A fitted model's guesses for possibly hypothetical materials:

Calculations on monoclinic BiPaTe₄ in P2/m with ML-r²SCAN+rVV10 yield a conduction-band effective mass of 6.8 m_e.
Calculations on monoclinic Na₂ThSnTe₄ in P2/m with ML-r²SCAN+rVV10 yield a conduction-band effective mass of 0.70 m_e.
Calculations on tetragonal RbKAu₄P₂ in I4̄m2 with ML-r²SCAN+rVV10 yield a conduction-band effective mass of 0.228 m_e.
With ML-r²SCAN+rVV10, we obtain for trigonal Sc₃C₂Cl in P3̄m1 a conduction-band effective mass of 0.37 m_e.
With ML-r²SCAN+rVV10, we obtain for orthorhombic Tl₂CuNbSe₄ in Fddd a conduction-band effective mass of 1.15 m_e.
Calculations on monoclinic C₄H₁₄Br₂Sb₂ in P2₁/c with ML-r²SCAN+rVV10 yield a conduction-band effective mass of 0.98 m_e.
With ML-HSE06 with spin-orbit coupling where it matters, over all directions, we obtain for orthorhombic As₂OS₂ in Pnma (carriers: electrons) a conduction-band effective mass of 0.46 m_e.
Calculations on tetragonal Sr₃W₂O₉ in P4₁22 with ML-r2SCAN yield a conduction-band effective mass of 2.25 m_e.
Calculations on triclinic C₁₄H₁₂N₂O₄MgZn in P1̄ with ML-r²SCAN+rVV10 yield a conduction-band effective mass of 7.6 m_e.
With ML-r²SCAN+rVV10, we obtain for orthorhombic Tl₄SnS₄ in P2₁2₁2₁ a conduction-band effective mass of 0.72 m_e.
Calculations on triclinic TiVO₄(OH) in P1̄ with ML-r²SCAN+U yield a conduction-band effective mass of 3.0 m_e.
With ML-r²SCAN+U+rVV10, we obtain for monoclinic Zn₅VCl₁₂ in C2/m a conduction-band effective mass of 0.49 m_e.
Calculations on hexagonal La₃MgInTe₇ in P6₃ with ML-r²SCAN+rVV10 yield a conduction-band effective mass of 0.90 m_e.
With ML-r2SCAN, we obtain for CaYSe2F in P4/nmm a conduction-band effective mass of 0.34 m_e.
Calculations on BaMgSnSb2 in Cmc21 with ML-r²SCAN+rVV10 yield a conduction-band effective mass of 0.33 m_e.
Calculations on orthorhombic ordered Hg₀.₅Zn₀.₅Te in Pbcn with ML-r²SCAN+rVV10 yield a conduction-band effective mass of 0.249 m_e.